ML-r²SCAN predicts that a-Mg₀.₇₈Sr₀.₂₂O (remark: a learned potential made the glass) has a formation energy of -2.73 eV/atom. ML-r²SCAN gives amorphous Si77Sr23 oxynitride with 27% N (remark: a learned potential made the glass) a formation energy of -2.46 eV/atom. ML-r2SCAN+D3 gives a-Ge₀.₁₃As₀.₁₂Sb₀.₂Te₀.₃₅Se₀.₂ (remark: a learned potential made the glass) a formation energy of -0.02 eV/atom. ML-r²SCAN predicts that a-La₀.₈₂Al₀.₁₂Si₀.₀₆O₁.₅₃ (remark: a learned potential made the glass) has a formation energy of -3.42 eV/atom.